Values estimated by a neural network for known or invented materials (not calculations):

With ML-r2SCAN meta-GGA, we obtain for a film of MoOs on amorphous ZrO₂ (remark: a learned potential made the glass; this method failed a lab check) an effective work function of the metal on the dielectric of 4.2 eV.
With ML-r2SCAN meta-GGA, we obtain for a film of crystalline Nb₃Ta on amorphous ZrO₂, interfacial oxygen 4.5 nm⁻² (remark: a learned potential made the glass; this method failed a lab check) an effective work function of the metal on the dielectric of 3.8 eV.
Calculations on a film of crystalline HfNbN₂ on amorphous Al₂O₃, interfacial oxygen 2 nm⁻² with ML-r2SCAN meta-GGA (remark: a learned potential made the glass; this method failed a lab check) yield an effective work function of the metal on the dielectric of 4.1 eV.
Calculations on a film of CaGa on amorphous Al₂O₃ with ML-r2SCAN meta-GGA (remark: a learned potential made the glass; this method failed a lab check) yield an effective work function of the metal on the dielectric of 3.3 eV.
Calculations on crystalline HfAlN2 on amorphous HfSiO4 with ML-r2SCAN meta-GGA (remark: a learned potential made the glass; this method failed a lab check) yield an effective work function of the metal on the dielectric of 3.8 eV.
Calculations on a film of Ti₃Ta on amorphous HfSiO₄, interfacial oxygen 7 nm⁻² with ML-r2SCAN meta-GGA (remark: a learned potential made the glass; this method failed a lab check) yield an effective work function of the metal on the dielectric of 4.1 eV.
With ML-r2SCAN meta-GGA, we obtain for a film of Zn₃Ni on amorphous HfO₂ (remark: a learned potential made the glass; this method failed a lab check) an effective work function of the metal on the dielectric of 3.8 eV.
With ML-r2SCAN meta-GGA, we obtain for a film of crystalline W₃TaN₄ on amorphous SiO₂ (remark: a learned potential made the glass; this method failed a lab check) an effective work function of the metal on the dielectric of 5.0 eV.
Calculations on a film of Mn₃Ti on amorphous HfO₂ with ML-r2SCAN meta-GGA (remark: a learned potential made the glass; this method failed a lab check) yield an effective work function of the metal on the dielectric of 3.8 eV.
Calculations on a film of crystalline RhVN₂ on amorphous ZrO₂ with ML-r2SCAN meta-GGA (remark: a learned potential made the glass; this method failed a lab check) yield an effective work function of the metal on the dielectric of 4.1 eV.
With ML-r2SCAN meta-GGA, we obtain for a film of Cr₃Ru on amorphous Al₂O₃ (remark: a learned potential made the glass; this method failed a lab check) an effective work function of the metal on the dielectric of 4.2 eV.
Calculations on a film of crystalline Re₃CdN₄ on amorphous ZrO₂, interfacial oxygen 7 nm⁻² with ML-r2SCAN meta-GGA (remark: a learned potential made the glass; this method failed a lab check) yield an effective work function of the metal on the dielectric of 5.2 eV.
Calculations on a film of CaMn on amorphous ZrO₂, interfacial oxygen 7 nm⁻² with ML-r2SCAN meta-GGA (remark: a learned potential made the glass; this method failed a lab check) yield an effective work function of the metal on the dielectric of 3.5 eV.
With ML-r2SCAN meta-GGA, we obtain for a film of crystalline Zr₃ScN₄ on amorphous HfO₂, interfacial oxygen 4.5 nm⁻² (remark: a learned potential made the glass; this method failed a lab check) an effective work function of the metal on the dielectric of 4.2 eV.
With ML-r2SCAN meta-GGA, we obtain for crystalline HfWC2 on amorphous SiO2 (remark: a learned potential made the glass; this method failed a lab check) an effective work function of the metal on the dielectric of 3.9 eV.
With ML-r2SCAN meta-GGA, we obtain for a film of crystalline Re on amorphous HfO₂, interfacial oxygen 4.5 nm⁻² (remark: a learned potential made the glass; this method failed a lab check) an effective work function of the metal on the dielectric of 4.6 eV.